Machine-learning estimates, not calculations

I-42d SiO2(101) on R-3 MgTiO3(0001)
functional: ML-r2SCAN+rVV10
interfacial work of separation: 2 J m⁻²

Be(10-10) (P63/mmc)/Co2B(110) (I4/mcm) interface
functional: ML-r2SCAN+rVV10
interfacial work of separation: 5.3 J m⁻²

V2C(111) (Pbcn)/HfS2(0001) (P-3m1) interface
functional: ML-r2SCAN+rVV10
remark: this method failed a lab check: work of separation
interfacial work of separation: 2 J m⁻²

CuBS2(101) (I-42d)/K2S(110) (Fm-3m) interface
functional: ML-r2SCAN+rVV10
interfacial work of separation: 0.9 J m⁻²

Fm-3m Au(111) on Pm-3m LaPb3(100)
functional: ML-r2SCAN+rVV10
interfacial work of separation: 2.1 J m⁻²

Im-3m Mo(110) on R-3m KErTe2(10-14)
functional: ML-r2SCAN+rVV10
remark: this method failed a lab check: work of separation
interfacial work of separation: 1.6 J m⁻²

I4/mmm In(101) on P42/mnm CrO2(100)
functional: ML-r2SCAN+rVV10
interfacial work of separation: 1.2 J m⁻²

CaCl2(010) (Pnnm)/TiO2(101) (I41/amd) interface
functional: ML-r2SCAN+rVV10
interfacial work of separation: 0.4 J m⁻²

P42/mnm Ti2N(110) on R-3m Pt3Te4(0001)
functional: ML-r2SCAN+rVV10
interfacial work of separation: 2.6 J m⁻²

Ti6O(10-10) (P-31c)/Ta2N(10-10) (P-31m) interface
functional: ML-r2SCAN+rVV10
interfacial work of separation: 6 J m⁻²

Cr3C(010) (Pnma)/Bi3Se4(0001) (R-3m) interface
functional: ML-r2SCAN+rVV10
interfacial work of separation: 3.2 J m⁻²

LaN(100) (Fm-3m)/LaAlO3(01-12) (R-3c) interface
functional: ML-r2SCAN+rVV10
interfacial work of separation: 1.3 J m⁻²

Pm-3m BaMoO3(100) on Fd-3m TiW(100) [bcc (100)]
functional: ML-r2SCAN+rVV10
interfacial work of separation: 3.6 J m⁻²

Pr2O2Se(01-11) (P-3m1)/SrTiN2(001) (P4/nmm) interface
functional: ML-r2SCAN+rVV10
interfacial work of separation: 0.9 J m⁻²

HfTe2(0001) (P-3m1)/Hf2Ge(112) (I4/mcm) interface
functional: ML-r2SCAN+rVV10
interfacial work of separation: 1.2 J m⁻²

Pt(001)/VSi-ended A15-type V3Si(001)
functional: ML-r2SCAN+rVV10
remark: this method has passed no lab check, and failed one on pairs that react
interfacial work of separation: 5.3 J m⁻²

BaPd(010) (Cmcm)/Mo2GaC(10-12) (P63/mmc) interface
functional: ML-r2SCAN+rVV10
interfacial work of separation: 1.8 J m⁻²

NaNO3(0001) (R-3c)/SnSe2(0001) (P-3m1) interface
functional: ML-r2SCAN+rVV10
interfacial work of separation: 0.2 J m⁻²

Mo3Ge(100) (Pm-3n)/Pd3P2S8(0001) (P-3m1) interface
functional: ML-r2SCAN+rVV10
remark: this method failed a lab check: work of separation
interfacial work of separation: 2.1 J m⁻²

Ta3B2(100) (P4/mbm)/Ni3S2(10-11) (R32) interface
functional: ML-r2SCAN+rVV10
interfacial work of separation: 3.4 J m⁻²

Pd(111) on Mo-ended SrMoO3(001) (cubic perovskite structure)
functional: ML-r2SCAN+rVV10
remark: this method has passed no lab check, and failed one on pairs that react
interfacial work of separation: 2.3 J m⁻²

Pd3Sn(110) (Pm-3m)/Nb5Se4(100) (I4/m) interface
functional: ML-r2SCAN+rVV10
interfacial work of separation: 1.4 J m⁻²

TiGa3(001) (I4/mmm)/LaCu2(10-11) (P6/mmm) interface
functional: ML-r2SCAN+rVV10
interfacial work of separation: 2.4 J m⁻²

KCl(100) (Fm-3m)/YVO4(110) (I41/amd) interface
functional: ML-r2SCAN+rVV10
interfacial work of separation: 0.3 J m⁻²

YP(100) (Fm-3m)/YSF(0001) (P63/mmc) interface
functional: ML-r2SCAN+rVV10
remark: this method failed a lab check: work of separation
interfacial work of separation: 1.1 J m⁻²

Al6Ge5(10-11) (R-3c)/AlPO4(10-10) (P3121) interface
functional: ML-r2SCAN+rVV10
interfacial work of separation: 1.1 J m⁻²

CuGaO2(01-12) (R-3m)/B6As(10-11) (R-3m) interface
functional: ML-r2SCAN+rVV10
interfacial work of separation: 1.3 J m⁻²

LiZn(111) (Fd-3m)/V(100) (Im-3m) interface
functional: ML-r2SCAN+rVV10
interfacial work of separation: 2.3 J m⁻²

FeAl3Si2(001) (Pbcn)/PtGe2(110) (Pnnm) interface
functional: ML-r2SCAN+rVV10
interfacial work of separation: 2.4 J m⁻²

CoSi2(110) (Fm-3m)/Ti(0001) (P63/mmc) interface
functional: ML-r2SCAN+rVV10
interfacial work of separation: 5 J m⁻²

Os(0001) (P63/mmc)/PdGe(011) (Pnma) interface
functional: ML-r2SCAN+rVV10
interfacial work of separation: 3.1 J m⁻²

In(110) (I4/mmm)/PtSi(011) (Pnma) interface
functional: ML-r2SCAN+rVV10
interfacial work of separation: 1.6 J m⁻²